1. amorphous W61Zr31Mn8 oxide: ML-r2SCAN (remark: a learned potential made the glass) static dielectric constant ε_0 12
2. amorphous La0.46Zr0.22Y0.21Ti0.11O1.66: ML-r2SCAN (remark: a learned potential made the glass) static dielectric constant ε_0 24
3. amorphous Al0.51Zn0.25Si0.24O1.5: ML-r2SCAN (remark: a learned potential made the glass) static dielectric constant ε_0 8
4. amorphous silicon sodium lanthanum oxynitride (Si0.68Na0.23La0.09O1.112N0.332): ML-r2SCAN (remark: a learned potential made the glass) static dielectric constant ε_0 8
5. amorphous ZnSnInOx (Zn:Sn:In = 52:27:21): ML-r2SCAN (remark: a learned potential made the glass) static dielectric constant ε_0 15
6. amorphous Nb0.48W0.33Ge0.19O2.57: ML-r2SCAN (remark: a learned potential made the glass) static dielectric constant ε_0 13
7. amorphous Hf0.65Al0.19Si0.16O1.9: ML-r2SCAN (remark: a learned potential made the glass) static dielectric constant ε_0 14
8. amorphous Ge0.45La0.29Ba0.26O1.59: ML-r2SCAN (remark: a learned potential made the glass) static dielectric constant ε_0 14
9. amorphous silicon aluminum yttrium oxynitride (Si0.66Al0.26Y0.08O0.803N0.684): ML-r2SCAN (remark: a learned potential made the glass) static dielectric constant ε_0 8
10. amorphous Se0.73Ti0.18As0.09: ML-r2SCAN (remark: a learned potential made the glass) static dielectric constant ε_0 14
11. amorphous Nb0.53W0.21La0.14Ti0.12O2.41: ML-r2SCAN (remark: a learned potential made the glass) static dielectric constant ε_0 19
12. amorphous Mg0.94Sc0.06O1.03: ML-r2SCAN (remark: a learned potential made the glass) static dielectric constant ε_0 11
13. amorphous Te0.64Ge0.21Bi0.15: ML-r2SCAN (remark: a learned potential made the glass) static dielectric constant ε_0 33
14. amorphous silicon boron lanthanum calcium oxynitride (Si0.38B0.24La0.22Ca0.16O1.017N0.395): ML-r2SCAN (remark: a learned potential made the glass) static dielectric constant ε_0 12
15. amorphous Si51P30B19 oxide: ML-r2SCAN (remark: a learned potential made the glass) static dielectric constant ε_0 4.1
16. amorphous Zn0.49W0.3Si0.21O1.81: ML-r2SCAN (remark: a learned potential made the glass) static dielectric constant ε_0 9